Learned estimates of DFT results for possibly hypothetical materials (not calculations).

NiSb on Ga2AsP(110); ML-r2SCAN with HSE06 band edges (remark: this method failed a lab check); p-type Schottky barrier: 0.66 eV
LaCu2/Ge (111) stack; ML-r2SCAN with HSE06 band edges (remark: this method failed a lab check); p-type Schottky barrier: 0.26 eV
Y3Ge5/4H-SiC (0001) stack; ML-r2SCAN with HSE06 band edges (remark: this method failed a lab check); p-type Schottky barrier: 1.92 eV
W2B/Ge (001) stack; ML-r2SCAN with HSE06 band edges (remark: this method failed a lab check); p-type Schottky barrier: 0.09 eV
HfMo2/3C-SiC (001) stack; ML-r2SCAN with HSE06 band edges (remark: this method failed a lab check); p-type Schottky barrier: 1.78 eV
Ti2AlN/GaN (10-10) stack; ML-r2SCAN with HSE06 band edges (remark: this method failed a lab check); p-type Schottky barrier: 2.54 eV
V3Rh/AlSb (001) stack; ML-r2SCAN with HSE06 band edges (remark: this method failed a lab check); p-type Schottky barrier: 0.45 eV
La3Se4 on In2AsP(001); ML-r2SCAN with HSE06 band edges (remark: this method failed a lab check); p-type Schottky barrier: 1.05 eV
PtZn/Ge (111) stack; ML-r2SCAN with HSE06 band edges (remark: this method failed a lab check); p-type Schottky barrier: 0.01 eV
TaNi2Ga/Si (111) stack, with interfacial Sb; ML-r2SCAN with HSE06 band edges (remark: this method failed a lab check); p-type Schottky barrier: 0.78 eV
YGa6/c-BN (001) stack; ML-r2SCAN with HSE06 band edges (remark: this method failed a lab check); p-type Schottky barrier: 2.77 eV
HfSi/AlN (000-1) stack; ML-r2SCAN with HSE06 band edges (remark: this method failed a lab check); p-type Schottky barrier: 3.47 eV
Ba/ZnO (0001) stack; ML-r2SCAN with HSE06 band edges (remark: this method failed a lab check); p-type Schottky barrier: 3.17 eV
VPt3/GaP (110) stack; ML-r2SCAN with HSE06 band edges (remark: this method failed a lab check); p-type Schottky barrier: 0.99 eV
OsO2 on InAs(110); ML-r2SCAN with HSE06 band edges (remark: this method failed a lab check); p-type Schottky barrier: 0.58 eV
Au3In on GaN(000-1); ML-r2SCAN with HSE06 band edges (remark: this method failed a lab check); p-type Schottky barrier: 1.32 eV